Within ML-r²SCAN+rVV10, amorphous Si55Hf40Bi5 oxynitride with 7% N (remark: a learned potential made the glass) is found to have a formation energy of -3.03 eV atom⁻¹.

amorphous SiTaNbOx (Si:Ta:Nb = 83:13:4) was studied in ML-r²SCAN+rVV10 (remark: a learned potential made the glass), where its formation energy equals -2.97 eV atom⁻¹.

amorphous BLaOx (B:La = 67:33) was studied in ML-r²SCAN+rVV10 (remark: a learned potential made the glass), where its formation energy equals -3.04 eV atom⁻¹.

amorphous Ni–Zr–B (13 at.% Ni, 12 at.% Zr and 75 at.% B) was studied in ML-r2SCAN (remark: a learned potential made the glass), where its formation energy equals -0.22 eV atom⁻¹.

Within ML-r²SCAN+rVV10, amorphous Ge50La32Se18 (remark: a learned potential made the glass) is found to have a formation energy of -0.91 eV atom⁻¹.

amorphous Al–B–N (73 at.% Al, 20 at.% B and 7 at.% N, mass density 2.151 g cm⁻³) was studied in ML-r²SCAN+rVV10 (remark: a learned potential made the glass), where its formation energy equals 0.07 eV atom⁻¹.

amorphous Al–Fe–Ta–B (47 at.% Al, 24 at.% Fe, 8 at.% Ta and 21 at.% B) was studied in ML-r2SCAN (remark: a learned potential made the glass), where its formation energy equals -0.04 eV atom⁻¹.

Within ML-r²SCAN+rVV10, amorphous GeWHfOx (Ge:W:Hf = 80:12:8) (remark: a learned potential made the glass) is found to have a formation energy of -1.92 eV atom⁻¹.

Within ML-r²SCAN+rVV10, amorphous Ta–Si–C (11 at.% Ta, 80 at.% Si and 9 at.% C, mass density 2.330 g cm⁻³) (remark: a learned potential made the glass) is found to have a formation energy of 0.22 eV atom⁻¹.

amorphous Ti85B10Zn5 was studied in ML-r2SCAN (remark: a learned potential made the glass), where its formation energy equals -0.02 eV atom⁻¹.

amorphous Zn–Ga–Sb–Se (17 at.% Zn, 8 at.% Ga, 28 at.% Sb and 47 at.% Se) was studied in ML-r²SCAN+rVV10 (remark: a learned potential made the glass), where its formation energy equals -0.34 eV atom⁻¹.

amorphous Ge27Se48Te25 was studied in ML-r²SCAN+rVV10 (remark: a learned potential made the glass), where its formation energy equals -0.11 eV atom⁻¹.

amorphous Si0.37Nb0.35Ti0.28Ox was studied in ML-r²SCAN+rVV10 (remark: a learned potential made the glass), where its formation energy equals -2.98 eV atom⁻¹.

amorphous N69Hf16Si15 oxide was studied in ML-r²SCAN+rVV10 (remark: a learned potential made the glass), where its formation energy equals -1.84 eV atom⁻¹.

amorphous Ta69B25C6 was studied in ML-r2SCAN (remark: a learned potential made the glass), where its formation energy equals -0.20 eV atom⁻¹.

amorphous Si0.47Hf0.33Nb0.2Ox was studied in ML-r²SCAN+rVV10 (remark: a learned potential made the glass), where its formation energy equals -3.15 eV atom⁻¹.

amorphous silicon-carbon (32 at.% Si and 68 at.% C, mass density 2.352 g cm⁻³) was studied in ML-r²SCAN+rVV10 (remark: a learned potential made the glass), where its formation energy equals 0.52 eV atom⁻¹.

amorphous Si93Bi7 oxynitride with 60% N was studied in ML-r²SCAN+rVV10 (remark: a learned potential made the glass), where its formation energy equals -1.67 eV atom⁻¹.

Within ML-r²SCAN+rVV10, amorphous SiNH (atomic ratio Si:N:H = 42:31:27, mass density 2.522 g cm⁻³) (remark: a learned potential made the glass) is found to have a formation energy of -0.50 eV atom⁻¹.

amorphous Y-La-Sr-O-N (cation ratio Y:La:Sr = 71:18:11, N/(N+O) = 0.2) was studied in ML-r²SCAN+rVV10 (remark: a learned potential made the glass), where its formation energy equals -3.21 eV atom⁻¹.

amorphous Ge18Te43Se39 was studied in ML-r²SCAN+rVV10 (remark: a learned potential made the glass), where its formation energy equals -0.04 eV atom⁻¹.

amorphous Ti0.52Nb0.43Si0.05Ox was studied in ML-r²SCAN+rVV10 (remark: a learned potential made the glass), where its formation energy equals -3.06 eV atom⁻¹.

amorphous zirconium hafnium silicon oxide (Hf/(Zr+Hf+Si) = 0.16, Si/(Zr+Hf+Si) = 0.06) was studied in ML-r²SCAN+rVV10 (remark: a learned potential made the glass), where its formation energy equals -3.64 eV atom⁻¹.

amorphous cobalt-silicon (70 at.% Co and 30 at.% Si) was studied in ML-r2SCAN (remark: a learned potential made the glass), where its formation energy equals -0.15 eV atom⁻¹.

Within ML-r2SCAN, amorphous Co87Hf10B3 (remark: a learned potential made the glass) is found to have a formation energy of 0.02 eV atom⁻¹.

amorphous LaSnGaOx (La:Sn:Ga = 76:18:6) was studied in ML-r²SCAN+rVV10 (remark: a learned potential made the glass), where its formation energy equals -3.24 eV atom⁻¹.

amorphous W–Fe–Al (67 at.% W, 28 at.% Fe and 5 at.% Al) was studied in ML-r2SCAN (remark: a learned potential made the glass), where its formation energy equals 0.36 eV atom⁻¹.

Within ML-r2SCAN, amorphous Fe–Co–Sc–B (46 at.% Fe, 21 at.% Co, 9 at.% Sc and 24 at.% B) (remark: a learned potential made the glass) is found to have a formation energy of -0.06 eV atom⁻¹.

amorphous B0.62Al0.21Mg0.17Ox was studied in ML-r²SCAN+rVV10 (remark: a learned potential made the glass), where its formation energy equals -2.75 eV atom⁻¹.

amorphous Ta0.5Ti0.21Ge0.15Zr0.14Ox was studied in ML-r²SCAN+rVV10 (remark: a learned potential made the glass), where its formation energy equals -2.97 eV atom⁻¹.

amorphous Hf83Mg17 oxide was studied in ML-r²SCAN+rVV10 (remark: a learned potential made the glass), where its formation energy equals -3.64 eV atom⁻¹.

Within ML-r²SCAN+rVV10, amorphous Nb0.67Ta0.15Ga0.13Ti0.05Ox (remark: a learned potential made the glass) is found to have a formation energy of -2.81 eV atom⁻¹.